{"compound": "P-4m2 InGaSb2(100) [zincblende (110)] on P21/m ZrTe3(001)", "method": "ML-r2SCAN+rVV10", "remark": "this method failed a lab check", "work of interfacial separation [J m-2]": 0.27}
{"compound": "CaAuBi", "space_group": "#194", "system": "(10-10) facet", "method": "ML-RPBE", "adsorption energy of OH calculated with the RPBE functional [eV]": -0.94}
{"compound": "InAlAs2(110)–PtSn2 interface", "method": "ML-r2SCAN with HSE06 band edges", "remark": "this method failed a lab check", "electron barrier height [eV]": 0.66}
{"compound": "melt-quenched amorphous Al0.39Si0.39Hf0.22O0.757N0.699", "method": "ML-r2SCAN+rVV10", "remark": "a learned potential made the glass", "density [g/cm^3]": 4.80}
{"compound": "YbFeH3", "space_group": "Pm-3m", "method": "ML-DFT (r2SCAN)", "Drude plasma energy ħΩ_p [eV]": 1.86}
{"compound": "melt-quenched amorphous Ge25As13Si52Se10", "method": "ML-hybrid DFT (HSE06)", "remark": "a learned potential made the glass", "estimated Eg excluding tail states [eV]": 1.85}
{"compound": "ZnS(001)–RhTe interface", "method": "ML-DFT (r2SCAN)", "interfacial energy [J m-2]": 0.83}
{"compound": "Si covered by amorphous Si0.7Zn0.3O1.7", "method": "ML-r2SCAN with hybrid band edges", "remark": "a learned potential made the glass; this method failed a lab check", "conduction band offset ΔEc (positive if lower in the semiconductor) [eV]": 1.69}
{"compound": "melt-quenched amorphous La24Se49Na27", "method": "ML-r2SCAN+rVV10", "remark": "a learned potential made the glass", "ΔEf [eV per atom]": -1.52}
{"compound": "TcICl6", "space_group": "#15", "method": "ML-r2SCAN+rVV10", "conduction-band effective mass [m_0]": 3.9}
{"compound": "MgF2(101) (P42/mnm)/PbSe(100) (Fm-3m) interface, lattice match 2", "method": "ML-r2SCAN+rVV10 with HSE06 band edges", "valence band offset ΔEv (positive if lower in the substrate) [eV]": -5.96}
{"compound": "cesium triborate (CsB3O5)", "space_group": "#19", "method": "ML-r2SCANh", "electronic contribution to the dielectric constant": 2.36}
{"compound": "Pu5Pb4", "space_group": "P63/mcm", "system": "(11-20) surface", "method": "ML-RPBE", "Ead of H using RPBE [eV]": -0.52}
{"compound": "CsNiMnF5", "space_group": "#74", "method": "ML-r2SCAN+U", "remark": "without LO-TO splitting", "highest optical phonon frequency at Γ [1/cm]": 511}
{"compound": "melt-quenched amorphous 63HfO2-23.3La2O3-13.7Nb2O5 (mol%)", "method": "ML-r2SCAN+rVV10", "remark": "a learned potential made the glass", "density [g/cm^3]": 7.27}
{"compound": "Ba6AuS6Br2O3", "space_group": "C2/m", "method": "ML-r2SCAN+rVV10", "average lattice thermal conductivity κL at 300 K without isotope scattering (Boltzmann transport equation, r2SCAN) [W/(m K)]": 1.31}